Estimated by a model fitted to DFT

compound & space group & system & theory & remark & result \\
\hline
monoclinic HfO2 & - & B on Hf's site next to Ta on Hf's site & ML-HSE06 & shallow levels aren't counted & transition level above valence band (0/-1) 4.78 eV \\
cubic GaP & - & Re_Ga substitution paired with a H_i interstitial & estimated HSE06 & - & energy gain upon Re_Ga(0) + H_i(+1) → Re_Ga–H_i(+1) 0.77 eV \\
litharge-type SnO & - & Zn at a Sn site beside a S atom occupying an O site & surrogate HSE06 & shallow levels aren't counted & ε(0/-1) referenced to the valence band edge 0.42 eV \\
bixbyite Y2O3 & - & complex of a single C atom replacing O and a vacancy on the O sublattice at nearest-neighbour separation & ML-predicted HSE06 & - & association energy for C_O(+1) + v_O(+1) → C_O–v_O(+2) 0.84 eV \\
β-Ga2O3 & - & Na on Ga's site next to Sc on Ga's site & estimated HSE06 & shallow levels aren't counted & -1/-2 thermodynamic level (from VBM) 1.4 eV \\
wurtzite GaN & P63mc & Mn on Ga's site next to Y on Ga's site & ML-HSE06 & - & neutral-state association energy 0.24 eV \\
bixbyite In2O3 & Ia-3 & Ca-on-In substitution and one Zn atom in place of a host In atom side by side & surrogate HSE06 & shallow levels aren't counted & energy of the 0/-1 transition above the valence band top 1.35 eV \\
hexagonal La2O3 & P-3m1 & single Cl interstitial directly beside Ge substituting for La & estimated HSE06 & - & binding energy with pair and constituents neutral 2.52 eV \\
beta-Si3N4 & - & Li_Si-Na_Si complex & ML-estimated HSE06 & - & binding energy of the pair in charge state -6 -2.91 eV \\
2H-WS2 & P63/mmc & C at a site normally held by W and Ga at a site normally held by W side by side & ML-HSE06 & - & equilibrium binding energy at the conduction band's bottom -1 eV \\
zinc-blende InP & - & Ru(i) [0] & estimated HSE06 & - & activation energy for migration 1.01 eV \\
SiC & - & interstitially diffusing I in charge state -1, 3C & ML-estimated r2SCAN & - & long-range migration barrier 1.46 eV \\
Al2O3 & R-3c & Pd migration by the interstitial mechanism, corundum, charge +4 & ML-r2SCAN & - & migration energy 4.17 eV \\
2H-MoS2 & P63/mmc & Be atom occupying a Mo site paired with substitutional F on the S sublattice & ML-HSE06 & - & binding energy (positive if they attract) (between neutral defects) 1.88 eV \\
Y3Al5O12 & - & mobile interstitial Sb, q = -1, garnet & estimated r2SCAN & - & rate-limiting migration barrier 0.71 eV \\
SnO2 & - & Mn_Sn + V_Sn complex in charge state -1, rutile & ML-r2SCAN & - & migration energy 3.26 eV \\
zinc-blende CdTe & - & C(i) carrying total charge -1 & estimated r2SCAN & - & activation energy for migration 0.71 eV \\
HfZrO4 & Pc & single Ti atom replacing Hf directly beside a single Mg atom replacing Zr, an ordered alloy & ML-HSE06 & shallow levels aren't counted & thermodynamic +1/0 level above the valence band 0.74 eV \\
GeO2 & - & I atom at an interstitial site with charge +1, α-quartz & surrogate r2SCAN & - & kinetic barrier to long-range diffusion 0.83 eV \\
monoclinic ZrO2 & - & nearest-neighbor pair of a Si_Zr substitution and oxygen on the zirconium site & ML-predicted HSE06 & shallow levels aren't counted & position of the +1/0 level above the VBM 1.59 eV \\
h-BN & P63/mmc & F on N's site next to interstitial O & ML-predicted HSE06 & - & reaction energy gain for F_N(+1) + O_i(-2) → F_N–O_i(-1) 5.61 eV \\
diamond cubic Si & - & nearest-neighbor pair of a V_Si vacancy and Sc replacing a Si atom & estimated HSE06 & shallow levels aren't counted & -1/-2 level relative to the VBM 1.12 eV \\
BeO & P63mc & niobium hopping via vacancies, wurtzite, on Be's site, paired with a vacancy of Be, charge -1 & ML-estimated r2SCAN & - & migration barrier 2.57 eV \\
zircon-type HfSiO4 & - & tungsten substituting for silicon beside niobium substituting for silicon & surrogate HSE06 & - & energy released by the reaction Nb_Si(0) + W_Si(0) → Nb_Si–W_Si(0) 0.54 eV \\